{"formula": "Hf3RhP4(100)", "sg": "C2/m, no. 12", "xc": "ML-r²SCAN", "E_vac − EF [eV]": 4.51}
{"formula": "Sr3La9Al32Pt12", "sg": "Amm2", "xc": "ML-r²SCAN", "estimated band gap Eg [eV]": 0.00}
{"formula": "Sr3Ti2VN6", "sg": "P4/nmm, no. 129", "xc": "ML-r²SCAN", "unscreened plasma frequency [eV]": 1.63}
{"formula": "In0.625Al0.1875Ga0.1875As/AlAs0.5625Sb0.4375 on GaAs(001)", "xc": "ML-HSE06 + spin-orbit coupling", "remark": "this method failed a lab check", "valence band offset Ev(first layer) − Ev(second layer) [eV]": -0.07}
{"formula": "Dy3Au3Sb4", "sg": "I-43d", "xc": "ML-r²SCAN", "average electron effective mass [mₑ]": 0.267}
{"formula": "cubic GaAs(110) deposited on cubic GaAs(100), lattice match 2", "xc": "ML-r2SCAN+rVV10 with HSE06 band edges", "valence band offset Ev(film) − Ev(substrate) [eV]": -0.02}
{"formula": "Ba12Ca2CdO15", "sg": "Pna2_1, no. 33", "xc": "ML-r²SCAN", "formation energy from the elements [eV per atom]": -2.70}
{"formula": "Sc7CrB16", "sg": "P6/mmm", "xc": "ML-r²SCAN", "modulus of elasticity in shear [GPa]": 210}
{"formula": "SbTe3As2", "sg": "P2_1/c, no. 14", "xc": "ML-r2SCAN+rVV10", "remark": "without LO-TO splitting", "maximum zone-center phonon frequency (no LO-TO splitting) [cm-1]": 218}
{"formula": "SrFeGaO4", "sg": "Cmc2_1, no. 36", "xc": "ML-r²SCAN", "estimated band gap Eg [eV]": 2.52}
{"formula": "Y2Fe3Al(11-20)", "sg": "P6_3/mmc, no. 194", "xc": "ML-r²SCAN", "E_vac − EF [eV]": 3.47}
{"formula": "Zr3AlVSe6", "sg": "P-4m2, no. 115", "xc": "ML-r2SCAN+rVV10", "modulus of elasticity in shear [GPa]": 52}
{"formula": "La2SnZn3Al4", "sg": "I-4m2, no. 119", "xc": "ML-r²SCAN", "unscreened plasma frequency [eV]": 3.30}
{"formula": "Cd3BeSe4", "sg": "P-43m, no. 215", "case": "Br(Se) center", "xc": "an ML model of the study of a defect (r2SCAN+rVV10, against HSE06's band edges, with one trapped carrier's self-interaction removed)", "remark": "further charges may be stable", "formation energy of the defect with the Fermi level at mid-gap, under growth conditions that favour it [eV]": -0.03}
{"formula": "interface between a-Nb0.9Ca0.1O1.45 and GaN", "xc": "ML-r2SCAN with hybrid band edges", "remark": "a learned potential made the glass; this method failed a lab check", "conduction band offset Ec(insulator) − Ec(semiconductor) [eV]": 0.66}
{"formula": "Y4Al3GaN8(001)", "sg": "P2_1/c, no. 14", "case": "from the bulk band edges", "xc": "ML-r²SCAN", "ionization potential (IP) [eV]": 4.46}
{"formula": "Rb2Tl2SiTe7Se", "sg": "P2_1/c, no. 14", "xc": "ML-HSE06", "estimated band gap Eg [eV]": 1.41}
{"formula": "amorphous B2O3/Y2O3-doped SiO2 (9 mol% B2O3 and 4 mol% Y2O3)", "xc": "ML-r2SCAN+rVV10", "remark": "a learned potential made the glass", "ΔE_form [eV per atom]": -2.96}
{"formula": "amorphous As22Al9Se69", "xc": "ML-r2SCAN+rVV10", "remark": "a learned potential made the glass", "ρ [g/cm3]": 4.25}
{"formula": "amorphous In0.64Zn0.23Sn0.13O1.45", "xc": "ML-r2SCAN+rVV10", "remark": "a learned potential made the glass", "ρ [g/cm3]": 6.65}
{"formula": "Sc2Ge3Cu", "sg": "P6_3/mmc, no. 194", "xc": "ML-r²SCAN", "estimated band gap Eg [eV]": 0.00}
{"formula": "MoAs2O6", "sg": "P-1, no. 2", "xc": "ML-HSE06", "estimated band gap Eg [eV]": 2.76}
{"formula": "Al4Co3Ag2IrW", "sg": "P3m1, no. 156", "xc": "ML-r²SCAN", "modulus of elasticity in shear [GPa]": 71}
{"formula": "Ag2MgIn2S5", "sg": "C222", "case": "(101) surface", "xc": "ML-r²SCAN", "ionization potential (IP) [eV]": 5.96}
{"formula": "PdN6O14", "sg": "P21/c", "xc": "ML-r²SCAN", "estimated band gap Eg [eV]": 1.78}
{"formula": "orthorhombic HfSi(110)/In3C2(001) [Pnma] interface", "xc": "ML-r2SCAN+rVV10", "remark": "this method failed a lab check", "work of interfacial separation [J m⁻²]": 1.63}
{"formula": "RbSc2NbS6", "sg": "R-3, no. 148", "xc": "ML-PBE0", "low-frequency dielectric constant": 25.4}
{"formula": "Ba3Nb4Zn2Pb4O19", "sg": "Cc, no. 9", "xc": "ML-r2SCAN, quasi-harmonic to first order", "r²SCAN orientation-averaged coefficient of linear thermal expansion at 300 K [ppm/°C]": 9.5}
{"formula": "Zn(0001) coating on SrF2(111) (fluorite type)", "xc": "ML-r2SCAN+rVV10", "remark": "this method failed a lab check", "work of separation (WoS) [J m⁻²]": 0.36}
{"formula": "amorphous Si0.42N0.58 (2.558 g/cm3)", "xc": "ML-r2SCAN+rVV10", "remark": "a learned potential made the glass", "ΔE_form [eV per atom]": -0.96}
{"formula": "Li2MnO2F", "sg": "P-1, no. 2", "xc": "ML-r2SCAN+U", "average electron effective mass [mₑ]": 3.2}
{"formula": "Sr4Ni3Si8", "sg": "Pmm2, no. 25", "xc": "ML-r2SCAN+rVV10", "modulus of elasticity in shear [GPa]": 47.0}